Surrogate-model predictions

| Compound | Method | Remark | Work of separation [J/m²] |
|---|---|---|---|
| P4/nmm BaHI(001) on Ibam Ba2ZnAs2(010) | ML-predicted r2SCAN+rVV10 | - | 0.3 |
| Pt3Sn(111) on top of VN(001) (rock salt structure) | ML-predicted r2SCAN+rVV10 | this method has passed no lab check, and failed one on pairs that react | 1.7 |
| orthorhombic CaBr2(110) with a TiSi2(010) (Fddd) overlayer | ML-predicted r2SCAN+rVV10 | this method failed a lab check: work of separation | 0.5 |
| cubic ZnS(111)A with a cubic Ir(110) overlayer | ML-predicted r2SCAN+rVV10 | this method failed a lab check: work of separation | 2 |
| α-Al(100) with a cubic ScAl3(111) overlayer | ML-predicted r2SCAN+rVV10 | - | 2 |
| Fm-3m YSb(100) on Cmmm CdUO4(010) | ML-predicted r2SCAN+rVV10 | this method failed a lab check: work of separation | 1 |
| hexagonal YCu5(10-10) with a tetragonal Nb3Si2(100) overlayer | ML-predicted r2SCAN+rVV10 | - | 3.2 |
| TiSi2-type RuAl2(101) with a trigonal Ge2As2Te5(0001) overlayer | ML-predicted r2SCAN+rVV10 | - | 1.2 |